Approximate values from a learned model for known or invented materials (not calculations)

Calculations on KVO3 (potassium vanadium trioxide) [C2/c, monoclinic] with ML-HSE06 yield a high-frequency dielectric constant ε∞ of 2.79.